Surrogate-model predictions

Task: estimate the estimated HSE06 result for Ba on Zr's site next to interstitial F in monoclinic ZrO2 in P21/c.
Answer: binding energy (attraction positive) for Ba_Zr(-2) + F_i(-1) → Ba_Zr–F_i(-3) 0.47 eV

Q: What does ML-predicted HSE06 give for S(i) with charge +2 in α-quartz SiO2?
A: The long-range migration barrier is 0.96 eV.

Q: What does ML-HSE06 give for the P_O-H_i pair in bixbyite In2O3?
A: The complex binding energy, P_O(-1) + H_i(+1) → P_O–H_i(0) is 0.94 eV.

Q: What does estimated HSE06 give for Zn at a Sn site paired with an extra, interstitial K atom in cassiterite (SnO2) (remark: shallow levels aren't counted)?
A: The +1/0 thermodynamic level (from VBM) is 0.59 eV.

Task: estimate the surrogate HSE06 result for the Ca_B-V_B pair in hexagonal BN.
Answer: binding energy (positive if they attract) (Ca_B(-1) + v_B(-2) → Ca_B–v_B(-3)) 1 eV

Q: What does ML-predicted HSE06 give for a nearest-neighbor pair of Ta substituting for Hf and a Fe atom occupying a Zr site in Hf0.5Zr0.5O2 in hafnia's polar orthorhombic form, with Hf and Zr in alternate (001) planes (remark: shallow levels aren't counted)?
A: The transition level above valence band (0/-1) is 3.03 eV.

Q: What does ML-estimated HSE06 give for a nearest-neighbor pair of a nitrogen atom at an interstitial site and substitutional palladium on the silicon sublattice in silicon?
A: The binding energy (positive if they attract) (Pd_Si(-1) + N_i(0) → Pd_Si–N_i(-1)) is 1.5 eV.

Q: What does ML-HSE06 give for a nearest-neighbor pair of Zr substituting for Al and Mn on the Al site in zinc-blende AlAs?
A: The binding energy of the -1 complex is 0.33 eV.